Crystal & Symmetry & Theory & Ratio of absorption cross-section to particle volume for a small sphere suspended in water at wavelengths of 400 to 700 nm [μm²/μm³] \\
\hline
La$_{2}$Co$_{2}$Ir$_{5}$ & R$\bar{3}$m & ML-DFT (r2SCAN) & 12 \\